Estimated by a model fitted to DFT

ML-estimated HSE06 gives a vacancy of O next to interstitial Fe in monoclinic HfO2 [P21/c] a neutral complex dissociation energy of 1 eV.
ML-HSE06 gives Lu in place of one Al atom paired with interstitial Co in theta-Al2O3 [C2/m] a stabilization energy of the pair in Lu_Al(0) + Co_i(-1) → Lu_Al–Co_i(-1) of 0.68 eV.